Estimates for ideal, clean interfaces

formula & functional & remark & result \\
\hline
P42/mnm MgSb2O6(001) on P21/m ZrS3(001) & ML-r2SCAN+rVV10 & - & ideal work of separation (W$_{sep}$) 0.3 J/m^2 \\
In(101) on CaWO$_{4}$(112) & ML-r2SCAN+rVV10 & this method failed a lab check: a work of adhesion's change between two substrates & separation work 0.43 J/m^2 \\